# Machine-learning estimates for materials that may not exist (not first-principles results)

formula	functional	remark	work of interfacial separation [J/m2]
hexagonal WN(0001) on a cubic CdS(100) substrate	ML-r2SCAN+rVV10	this method failed a lab check	3.13
cubic AlP(100) on a tetragonal CdZnTe₂(112) [zincblende (110)] substrate	ML-r2SCAN+rVV10	this method failed a lab check	0.99
cubic HfO₂(111) on a monoclinic ZnWO₄(010) substrate	ML-r2SCAN+rVV10	this method failed a lab check	1.30
cubic Ag(110) on a hexagonal YSi₂(101̄0) substrate	ML-r2SCAN+rVV10	this method failed a lab check	1.95
P21 HfZrO4(001) [ferroelectric hafnia (100)] on F-43m InSb(111)A	ML-r2SCAN+rVV10	this method failed a lab check	0.63
trigonal PtSe₂(0001) on a monoclinic YNbO₄(010) substrate	ML-r2SCAN+rVV10	this method failed a lab check	0.37
Ca₂NBr(101̄1) [R3̄m] on a cubic RuSi(100) substrate	ML-r2SCAN+rVV10	this method failed a lab check	1.27
Fm-3m LaSb(100) on I4/mmm KAgO(101)	ML-r2SCAN+rVV10	this method failed a lab check	0.66
tetragonal Zr₅Te₄(100) on a rhombohedral NaTmS₂(0001) substrate	ML-r2SCAN+rVV10	this method failed a lab check	0.25
cubic Al(111) on a rhombohedral GaGeTe(0001) substrate	ML-r2SCAN+rVV10	this method failed a lab check	0.34
hexagonal Dy(101̄0) on a trigonal HfSe₂(0001) substrate	ML-r2SCAN+rVV10	this method failed a lab check	1.74
trigonal PtTe₂(0001) on a tetragonal NiF₂(100) substrate	ML-r2SCAN+rVV10	this method failed a lab check	0.30